Estimates for ideal, clean interfaces

1. Ce(111) on a B-terminated Mo2B(001) substrate: ML-estimated r2SCAN+rVV10 (remark: this method has passed no lab check, and failed one on pairs that react) work of separation 3.45 J/m^2
2. P4/mmm NbRu(110) on P4/nmm InBi(001): ML-estimated r2SCAN+rVV10 work of separation 2.14 J/m^2
3. Fd-3m YPt2(111) on P-3m1 CaZn2As2(0001): ML-estimated r2SCAN+rVV10 (remark: this method failed a lab check: work of separation) work of separation 1.89 J/m^2
4. P63/mmc PdTe(10-10) on Fm-3m NbC(100): ML-estimated r2SCAN+rVV10 work of separation 0.87 J/m^2
5. W(110) on a V2O5(001) substrate: ML-estimated r2SCAN+rVV10 (remark: this method failed a lab check: a work of adhesion's change between two substrates) work of separation 2.24 J/m^2
6. Ta2Ni(211) on top of NiSi2(111): ML-estimated r2SCAN+rVV10 work of separation 4.14 J/m^2
7. NiSi2(111) on top of Ti2O3(11-20): ML-estimated r2SCAN+rVV10 work of separation 1.56 J/m^2
8. Hf3AlN(010) on top of KO(110): ML-estimated r2SCAN+rVV10 (remark: this method failed a lab check: work of separation) work of separation 1.94 J/m^2